Machine-learning estimates, not calculations

ML-HSE06 predicts that the 1NN complex of H at an interstitial site with an extra Cu atom between lattice sites in baddeleyite-type HfO2 (remark: shallow levels aren't counted) has a +3/+2 level, VBM-referenced of 2.06 eV.
estimated HSE06 gives the Li_i defect as a nearest neighbour of Ge on the Hf sublattice in HfZrO4 (space group Pc) (an ordered alloy) (remark: shallow levels aren't counted) a +1/-1 level, VBM-referenced of 4.05 eV.
ML-predicted HSE06 gives the Hf_Ga substitutional defect directly beside the F_i defect in wurtzite GaN (remark: shallow levels aren't counted) a transition level above valence band (+1/0) of 0.23 eV.
ML-predicted HSE06 predicts that the Nb_Zr-Nb_Zr pair in monoclinic ZrO2 (remark: shallow levels aren't counted) has a +2/+1 thermodynamic level (from VBM) of 3.6 eV.
ML-estimated HSE06 predicts that a single Al atom replacing Ga next to Ba on the Ga sublattice in β-Ga2O3 (space group C2/m) (remark: shallow levels aren't counted) has a 0/-1 thermodynamic level (from VBM) of 1.31 eV.
estimated HSE06 predicts that the Cu_Si-F_i pair in α-quartz SiO2 (remark: shallow levels aren't counted) has a transition level above valence band (-3/-4) of 5.66 eV.
ML-predicted HSE06 predicts that a single Al atom replacing Zn next to substitutional P on the O site in InGaZnO4 (space group P2/m) (an ordered alloy) (remark: shallow levels aren't counted) has a transition level above valence band (+4/+2) of 0.95 eV.
ML-estimated HSE06 gives Cl on Si's site next to interstitial Co in 4H-SiC (space group P63mc) (remark: shallow levels aren't counted) a +3/+2 level relative to the VBM of 0.36 eV.
ML-predicted HSE06 predicts that a P_N substitution paired with a hydrogen interstitial in w-AlN (remark: shallow levels aren't counted) has a transition level above valence band (+1/-1) of 3.41 eV.
estimated HSE06 gives a complex of a vacant Cu site and F on the O sublattice at nearest-neighbour separation in Cu2O (space group Pn-3m) (remark: shallow levels aren't counted) a transition level above valence band (0/-1) of 1.67 eV.
ML-HSE06 predicts that a C atom occupying a S site next to Y replacing a Mo atom in 2H-MoS2 (remark: shallow levels aren't counted) has a transition level above valence band (-1/-2) of 0.91 eV.
estimated HSE06 gives the Sr_Al-C_i pair in α-Al2O3 (remark: shallow levels aren't counted) a transition level above valence band (0/-1) of 4.35 eV.
estimated hybrid DFT (HSE06) gives interstitial C next to interstitial vanadium (V, which isn't a vacancy) in diamond cubic Si (space group Fd-3m) (remark: shallow levels aren't counted) a transition level above valence band (0/-1) of 1.06 eV.
ML-estimated DFT-HSE06 gives an interstitial vanadium atom neighboring iron substituting for zinc in B4 ZnO (remark: shallow levels aren't counted) a (3+/2+) CTL above the VBM of 1.05 eV.
ML-HSE06 gives a vacancy of N next to a vacancy of N in β-Si3N4 (remark: shallow levels aren't counted) a +4/+2 ionization level above the VBM of 0.15 eV.
surrogate HSE06 gives N substituting for Se beside Ge on the W site in 2H-WSe2 (remark: shallow levels aren't counted) a ε(-2/-3) − E_V of 1.23 eV.